Machine-learning estimates, not calculations

- CaF2, +1 state of Sb atom at an interstitial site, fluorite-type: surrogate r2SCAN migration barrier 1.03 eV
- theta-Al2O3, N_i interstitial next to interstitial Na: estimated HSE06 binding energy (positive if they attract) (N_i(-1) + Na_i(+1) → N_i–Na_i(0)) 1.03 eV
- GaSb, B_Ga + V_Ga complex carrying total charge -1, zinc-blende: surrogate HSE06 hopping barrier for long-range diffusion 2.15 eV
- zinc-blende InP (F-43m), nearest-neighbor pair of interstitial Cu and an extra, interstitial C atom: surrogate HSE06 binding energy for E_F pinned at mid-gap 0.53 eV
- Si2N2O (Cmc21), complex of the Li interstitial and one O atom in place of a host N atom at nearest-neighbour separation: ML-estimated HSE06 (remark: shallow levels aren't counted) transition level below conduction band (0/-2) 1.35 eV
- B3 AlAs, W at a site normally held by Al paired with Ti occupying one Al site at nearest-neighbour distance: surrogate HSE06 binding energy for all-neutral constituents 0.38 eV
- c-In2O3, Ga_O-Lu_In complex: ML-HSE06 (remark: shallow levels aren't counted) energy of the +5/+3 transition above the valence band top 1.31 eV
- tungstenite (WS2) (P63/mmc), 1NN complex of the Cu_i defect with the Mn_W substitutional defect: ML-predicted HSE06 binding energy of the +1 complex 0.27 eV
- InGaZnO4 (P2/m), first-neighbour pair formed by Se at a site normally held by O and an interstitial N atom, an ordered alloy: ML-estimated HSE06 complex binding energy with E_F at mid-gap 0.01 eV
- wurtzite ZnO, Si_Zn-Y_Zn pair: ML-estimated HSE06 fixed-charge binding energy (q = +3) -0.87 eV
- cubic Sc2O3 (Ia-3), Ta on the Sc sublattice with the As-on-O substitution as its nearest neighbour: ML-HSE06 binding energy when E_F lies at mid-gap 1.34 eV
- beta-Ga2O3 (C2/m), complex of an extra, interstitial Ga atom and a Ga atom at an interstitial site: estimated HSE06 stabilization energy of the pair in Ga_i(+3) + Ga_i(+3) → Ga_i–Ga_i(+6) -2.08 eV
- silicon, complex of K substituting for Si and interstitial Na: surrogate HSE06 energy released by the reaction K_Si(+1) + Na_i(+1) → K_Si–Na_i(+2) 0.32 eV
- diamond-cubic Ge (Fd-3m), Sn atom occupying a Ge site next to an extra, interstitial N atom: ML-HSE06 energy lowering upon pairing, Sn_Ge(0) + N_i(+1) → Sn_Ge–N_i(+1) 0.22 eV
- Hf0.5Zr0.5O2 in hafnia's polar orthorhombic form, with Hf and Zr in alternate (001) planes, Sr_Zr substitution paired with interstitial Mn: ML-estimated HSE06 binding energy (Fermi level at the host's own trapped hole's level) 0.3 eV
- wurtzite GaN, Mn on Ga's site next to Zr on Ga's site: surrogate HSE06 binding energy of the +1 complex 0.22 eV